Surrogate-model predictions

| compound | space group | system | theory | remark | +1/0 ionization level above the VBM [eV] |
|---|---|---|---|---|---|
| alpha-quartz SiO2 | P3221 | substitutional Hf on the Si sublattice paired with a Si_i interstitial | surrogate HSE06 | shallow levels aren't counted | 4.33 |